{"formula": "In4 Pb1 Sr3", "sg": "Cmcm", "xc": "ML-r²SCAN", "phonon-limited resistivity at 300 K [μΩ cm]": 69}
{"formula": "C3 Mo1 Zr3", "sg": "Cmcm", "xc": "ML-r²SCAN", "phonon-limited resistivity at 300 K [μΩ cm]": 39.3}
{"formula": "IrTe", "sg": "P63/mmc", "xc": "ML-PBEsol+SOC", "phonon-limited resistivity at 300 K [μΩ cm]": 25.3}
{"formula": "MnBe7", "sg": "Fm-3m", "xc": "ML-PBEsol", "phonon-limited resistivity at 300 K [μΩ cm]": 15.2}
{"formula": "Y2Tc3Si", "sg": "P63/mmc", "xc": "ML-r²SCAN", "phonon-limited resistivity at 300 K [μΩ cm]": 40.7}
{"formula": "Cu2 Mg1 Si2", "sg": "I4/mmm", "xc": "ML-r²SCAN", "phonon-limited resistivity at 300 K [μΩ cm]": 8.6}
{"formula": "Al6 Ba3 Ge12 V10", "sg": "R3̄", "xc": "ML-r²SCAN", "phonon-limited resistivity at 300 K [μΩ cm]": 161}
{"formula": "Cu3 Ir2 La1 Si1 Zn2", "sg": "P4/mmm", "xc": "ML-r²SCAN", "phonon-limited resistivity at 300 K [μΩ cm]": 20.5}
{"formula": "Hf3 In1 N1", "sg": "Cmcm", "xc": "ML-r²SCAN", "phonon-limited resistivity at 300 K [μΩ cm]": 30.4}
{"formula": "Hf42 N7 O19 Pu7", "sg": "I4/m", "xc": "ML-r²SCAN", "phonon-limited resistivity at 300 K [μΩ cm]": 123}
{"formula": "Bi1 Pt2 W3 Y6", "sg": "Immm", "xc": "ML-r²SCAN", "phonon-limited resistivity at 300 K [μΩ cm]": 63}
{"formula": "Al1 Co28 In11 Sr28", "sg": "I4̄3m", "xc": "ML-PBEsol+SOC", "phonon-limited resistivity at 300 K [μΩ cm]": 142}
{"formula": "Mn2 Rh9 Sr1", "sg": "P6/mmm", "xc": "ML-r²SCAN", "phonon-limited resistivity at 300 K [μΩ cm]": 49}
{"formula": "Dy1 Ge6 Pt10 Sr2", "sg": "R3̄m", "xc": "ML-r²SCAN", "phonon-limited resistivity at 300 K [μΩ cm]": 57}
{"formula": "As1 Ca4 Si1", "sg": "I4mm", "xc": "ML-PBEsol", "phonon-limited resistivity at 300 K [μΩ cm]": 58}
{"formula": "YRu4Au6", "sg": "I-42m", "xc": "ML-PBEsol+SOC", "phonon-limited resistivity at 300 K [μΩ cm]": 70}
{"formula": "NbMnGe", "sg": "Pnma", "xc": "ML-r²SCAN", "phonon-limited resistivity at 300 K [μΩ cm]": 60}
{"formula": "Cr1 Fe1 Mn2", "sg": "P4/mmm", "xc": "ML-r²SCAN", "phonon-limited resistivity at 300 K [μΩ cm]": 22.1}
{"formula": "Fe6 Nb6 Pt2 Si7", "sg": "I4/mmm", "xc": "ML-PBEsol", "phonon-limited resistivity at 300 K [μΩ cm]": 91}
{"formula": "Be1 Ru2 Si1", "sg": "Fm3̄m", "xc": "ML-r²SCAN", "phonon-limited resistivity at 300 K [μΩ cm]": 8.8}
{"formula": "MgInCu2Pt2", "sg": "P4bm", "xc": "ML-r²SCAN", "phonon-limited resistivity at 300 K [μΩ cm]": 6.2}
{"formula": "ZnGaGe5Pt9", "sg": "Imm2", "xc": "ML-r²SCAN", "phonon-limited resistivity at 300 K [μΩ cm]": 34.9}
{"formula": "La2 Mn1 P1 Sb1 Sc1", "sg": "P3̄m1", "xc": "ML-r²SCAN", "phonon-limited resistivity at 300 K [μΩ cm]": 117}
{"formula": "Al15 Mo1 Tb4", "sg": "R3̄m", "xc": "ML-r²SCAN", "phonon-limited resistivity at 300 K [μΩ cm]": 31.5}
{"formula": "Fe4 Pd5 Pt1", "sg": "P4/mmm", "xc": "ML-r²SCAN", "phonon-limited resistivity at 300 K [μΩ cm]": 5.4}
{"formula": "Ca3 Ga4 Mg7", "sg": "I4", "xc": "ML-r²SCAN", "phonon-limited resistivity at 300 K [μΩ cm]": 33.6}
{"formula": "Bi3 Ga3 Hf10 N2 Zn2", "sg": "P4/nmm", "xc": "ML-PBEsol+SOC", "phonon-limited resistivity at 300 K [μΩ cm]": 54}
{"formula": "Mo4 O11", "sg": "R3̄m", "xc": "ML-r²SCAN", "phonon-limited resistivity at 300 K [μΩ cm]": 30.1}
{"formula": "Co1 N2 Sc2 Ti2", "sg": "R3̄m", "xc": "ML-r²SCAN", "phonon-limited resistivity at 300 K [μΩ cm]": 47}
{"formula": "Au3 Pd2", "sg": "C2/m", "xc": "ML-r²SCAN", "phonon-limited resistivity at 300 K [μΩ cm]": 4.20}
{"formula": "La2Ni3SbRh3", "sg": "R3m", "xc": "ML-r²SCAN", "phonon-limited resistivity at 300 K [μΩ cm]": 72}
{"formula": "Pd1 Sc2 Zn1", "sg": "P2₁/m", "xc": "ML-r²SCAN", "phonon-limited resistivity at 300 K [μΩ cm]": 44.8}